an ML model of a learned potential gives glassy Si31.5Y5.4Mg1.9O37.3N23.8 a mass density of 3.06 g/cm3. an ML model of a learned potential predicts that glassy Y25.1Si12.4O62.5 has a mass density of 4.39 g/cm3. an ML model of a learned potential predicts that glassy Si24.5Ti8.9Sc3.7O44N18.9 has a mass density of 2.96 g/cm3. an ML model of a learned potential predicts that amorphous As44S56 has a mass density of 3.06 g/cm3. an ML model of a learned potential predicts that glassy La15.2Si12.4Y11.3O54.4N6.7 has a mass density of 5.00 g/cm3. an ML model of a learned potential predicts that amorphous Al69Mo31 oxide has a mass density of 3.72 g/cm3. an ML model of a learned potential gives amorphous Te80Sc20 oxide a mass density of 4.52 g/cm3. an ML model of a learned potential predicts that amorphous Ga21As5Se74 has a mass density of 4.39 g/cm3. an ML model of a learned potential predicts that amorphous Al65Mg20As15 oxide has a mass density of 3.10 g/cm3. an ML model of a learned potential predicts that amorphous Sr44Si42Al14 oxide has a mass density of 3.46 g/cm3. an ML model of a learned potential predicts that glassy Si18Hf11.6Mg5.6O64.8 has a mass density of 3.84 g/cm3. an ML model of a learned potential gives glassy silicon-antimony-tellurium-sulfur (7 at.% Si, 35 at.% Sb, 12 at.% Te and 46 at.% S) a mass density of 4.12 g/cm3. an ML model of a learned potential predicts that glassy gallium-germanium-sulfur (15 at.% Ga, 41 at.% Ge and 44 at.% S) has a mass density of 3.79 g/cm3. an ML model of a learned potential predicts that amorphous Si74Ti15Y11 oxynitride with 10% N has a mass density of 2.75 g/cm3. an ML model of a learned potential predicts that glassy La16Si14.5Al3.3Sc3.3O62.9 has a mass density of 4.46 g/cm3. an ML model of a learned potential predicts that amorphous Si80Ta20 oxynitride with 29% N has a mass density of 3.65 g/cm3. an ML model of a learned potential predicts that amorphous silicon aluminum yttrium oxynitride (Al/(Si+Al+Y) = 0.21, Y/(Si+Al+Y) = 0.04, N/(N+O) = 0.4) has a mass density of 2.83 g/cm3. an ML model of a learned potential gives glassy aluminum-arsenic-tellurium-selenium (25 at.% Al, 31 at.% As, 26 at.% Te and 18 at.% Se) a mass density of 4.48 g/cm3. an ML model of a learned potential gives glassy germanium-silicon-antimony-selenium (30 at.% Ge, 11 at.% Si, 11 at.% Sb and 48 at.% Se) a mass density of 4.38 g/cm3. an ML model of a learned potential gives amorphous Sb15Si8Se50S27 a mass density of 3.82 g/cm3. an ML model of a learned potential predicts that glassy Sc23.4Si17O40.5N19.1 has a mass density of 3.39 g/cm3. an ML model of a learned potential predicts that a-Ta0.6Si0.4O2.3 has a mass density of 4.92 g/cm3. an ML model of a learned potential predicts that glassy Si16.5Al13.2Sc7O63.3 has a mass density of 2.68 g/cm3. an ML model of a learned potential gives glassy Mg15.2Al9.2Si8.8Ti6.8O60.1 a mass density of 2.98 g/cm3. an ML model of a learned potential gives glassy Si17.9Y14.6Sc4O63.6 a mass density of 3.69 g/cm3. an ML model of a learned potential gives glassy germanium-silicon-tellurium (7 at.% Ge, 6 at.% Si and 87 at.% Te) a mass density of 5.41 g/cm3. an ML model of a learned potential gives amorphous Mg67Si33 oxynitride with 21% N a mass density of 2.84 g/cm3. an ML model of a learned potential gives glassy arsenic-antimony-selenium (12 at.% As, 16 at.% Sb and 72 at.% Se) a mass density of 4.69 g/cm3. an ML model of a learned potential predicts that glassy Si24.9La9.1Al1.1O65 has a mass density of 3.35 g/cm3. an ML model of a learned potential gives glassy Sr18.9Si16.3Sc7.7O44.4N12.5 a mass density of 3.75 g/cm3. an ML model of a learned potential gives amorphous Si82Mg18 oxide a mass density of 2.28 g/cm3. an ML model of a learned potential gives amorphous Ga46Mg42Ti12 oxide a mass density of 3.83 g/cm3.